| formula | symmetry | method | zero-frequency electronic refractive index |
|---|---|---|---|
| Bi2Mn(CuO3)2 | P-1, triclinic | ML-r²SCAN+U shifted to the HSE06 gap | 2.46 |
| Sr2SiSe2S2 | Ama2, orthorhombic | ML-r²SCAN+rVV10 shifted to the HSE06 gap | 2.22 |
| K2AgFeF6 | Fm-3m, cubic | ML-r²SCAN+U shifted to the HSE06 gap | 1.570 |
| Be3SiSn2As3P3 | I212121, orthorhombic | ML-r²SCAN+rVV10 shifted to the HSE06 gap | 3.14 |
| Lu2Cu2O5 | Pna21 | ML-r²SCAN shifted to the HSE06 gap | 2.01 |
| ordered Cs1.5Na0.5OsO4 | P-3m1, trigonal | ML-r²SCAN shifted to the HSE06 gap | 1.86 |
| FrHTe | R-3m, rhombohedral | ML-r²SCAN shifted to the HSE06 gap | 2.02 |
| Na2NpO3 | C2/m, monoclinic | ML-r²SCAN shifted to the HSE06 gap | 1.87 |
| CsPaUO6 | Imma, orthorhombic | ML-r²SCAN shifted to the HSE06 gap+SOC | 1.91 |
| TiMn11CdBi3O28 | P-3m1 | ML-r²SCAN+U shifted to the HSE06 gap | 2.58 |
| C7H14AgN4Se2 | P21, monoclinic | ML-r²SCAN+rVV10 shifted to the HSE06 gap | 1.84 |
| Ba2VCrN6 | P21/c, monoclinic | ML-r²SCAN shifted to the HSE06 gap | 3.08 |
| Ag2LaScS4 | P3 | ML-r²SCAN shifted to the HSE06 gap | 2.61 |
| Lu3(SeO3)4F | P63, hexagonal | ML-r²SCAN shifted to the HSE06 gap | 1.80 |
| C10H8ClMnN3O2 | P-1, triclinic | ML-r²SCAN+rVV10 shifted to the HSE06 gap | 1.78 |
| Ba2CaCuTl2F14 | C2/c, monoclinic | ML-r²SCAN shifted to the HSE06 gap | 1.576 |